Machine-learning estimates for materials that may not exist (not simulated directly).

With an ML model of the study of adsorption in HSE06+D4 (starting from r²SCAN's structures), we obtain for the (1 1 1) facet of BaRu2Sn2 in Fddd an O adsorption energy (HSE06+D4) of -0.63 eV. With ML-r²SCAN, we obtain for the (102) surface of ZnBeTe2 in I-42d a S adsorption energy (r2SCAN) of 0.22 eV. With ML-r²SCAN, we obtain for the (0 0 1) facet of Pd7SnAs2 in I4/mmm a S adsorption energy (r2SCAN) of -1.08 eV. Calculations on the (114) surface of HfFe2Zn5 in I4/mmm with ML-r²SCAN yield a F adsorption energy (r2SCAN) of -1.97 eV. With an ML model of the study of adsorption in HSE06 (starting from r²SCAN's structures), we obtain for the (11-22) facet of Y2Se3 (yttrium(III) selenide) in P-31c a HSE06 adsorption energy of CO of -0.52 eV. With an ML model of the study of adsorption in HSE06 (starting from r²SCAN+rVV10's structures), we obtain for the (10-11) surface of Cu4Si2Ni5Au5 in P-3m1 a HSE06 ΔE_ads(H) of -0.49 eV. With an ML model of the study of adsorption in HSE06 (starting from r²SCAN's structures), we obtain for the (0 0 1) facet of LaIr2B2N in I-4m2 a HSE06 ΔE_ads(S) of -1.89 eV. Calculations on the (1 1 3) facet of Zr2ZnSb3 in P-4m2 with ML-r²SCAN yield a H adsorption energy (r2SCAN) of -0.43 eV.